Machine-learning estimates, not calculations

[surrogate r2SCAN+rVV10] MgSc₂S₄ (110) [Fd3̄m] covered by ThP (100) [Fm3̄m] (remark: this method failed a lab check: work of separation): ideal work of separation (W_sep) = 0.95 J m⁻²
[surrogate r2SCAN+rVV10] Be (0001)/NaTaO₃ (120) (remark: this method failed a lab check: a work of adhesion's change between two substrates): separation work = 0.7 J m⁻²
[surrogate r2SCAN+rVV10] BiOF (001) [P4/nmm] covered by NaAlF₄ (010) [Cmcm]: ideal work of separation (W_sep) = 0.39 J m⁻²
[surrogate r2SCAN+rVV10] PrMg (100) [Pm3̄m] covered by Re (0001) [P6₃/mmc]: ideal work of separation (W_sep) = 3.13 J m⁻²
[surrogate r2SCAN+rVV10] TiTc (100) [Pm3̄m] covered by LiZn (100) [Fd3̄m]: ideal work of separation (W_sep) = 3.34 J m⁻²
[surrogate r2SCAN+rVV10] Pm-3m LaZn(110) on F-43m HfPdSn(110) (remark: this method failed a lab check: work of separation): ideal work of separation (W_sep) = 2.63 J m⁻²
[surrogate r2SCAN+rVV10] Ta₂C (0001) [P3̄m1] covered by PtTe₂ (0001) [P3̄m1]: ideal work of separation (W_sep) = 2.19 J m⁻²
[surrogate r2SCAN+rVV10] Pbam Ti9Se2(010) on P-62m TaN(10-10): ideal work of separation (W_sep) = 3.4 J m⁻²